Surrogate-model predictions

tetragonal SnO, (S$_{O}$–K$_{i}$) defect complex | estimated HSE06 | binding energy (positive if they attract) (Fermi level at the conduction band's bottom): 0.09 eV
cubic Y$_2$O$_3$ [Ia$\bar{3}$], (B$_{Y}$–Li$_{i}$) defect complex | ML-predicted HSE06 | binding energy (positive if they attract) (between neutral defects): 1.42 eV
monoclinic ZrO2 [P21/c], Mg on Zr's site next to interstitial vanadium (V, which isn't a vacancy) | ML-HSE06 | binding energy (positive if they attract) (between neutral defects): 6.18 eV
zinc selenide ZnSe, (Cl$_{Se}$–Ta$_{Zn}$) defect complex | estimated HSE06 | binding energy (positive if they attract) (Cl_Se(+1) + Ta_Zn(0) → Cl_Se–Ta_Zn(+1)): 0.31 eV